# Output of a DFT surrogate

Q: What does ML-r2SCAN+rVV10 give for the (10-13) facet of Zn2Th in #191?
A: The work function is 3.51 eV.

Q: What does ML-r²SCAN give for the (201) facet of CaB2C2 in #127?
A: The work function is 3.20 eV.

Q: What does ML-r²SCAN give for the (10-14) surface of Pd4Cd3 in R-3m?
A: The work function is 4.33 eV.

Q: What does ML-r²SCAN give for the (150) surface of CrGaB in Cmcm?
A: The work function is 4.66 eV.

Q: What does ML-r2SCAN+rVV10 give for the (10-1) facet of RhCr2Se9 in #11?
A: The work function is 5.24 eV.

Q: What does ML-r2SCAN+rVV10 give for the (001) facet of RuMgGdB6 in #55?
A: The work function is 3.60 eV.

Q: What does ML-r2SCAN+rVV10 give for the (110) facet of TlGe2BiSe4 in #123?
A: The work function is 4.23 eV.

Q: What does ML-r²SCAN give for the (001) facet of Cr2La4O in #139?
A: The work function is 2.52 eV.

Q: What does ML-r²SCAN give for the (111) facet of Pt8CrW3 in #69?
A: The work function is 4.90 eV.

Q: What does ML-r²SCAN give for the (201) surface of Sr4AlGa3Sn4 in Pnma?
A: The work function is 3.49 eV.

Task: estimate the ML-r²SCAN result for the (112) surface of VCo2AlGa4 in Pmmm.
Answer: work function 4.55 eV

Task: estimate the ML-r²SCAN result for the (110) facet of Hg2Pd3 in #83.
Answer: work function 4.52 eV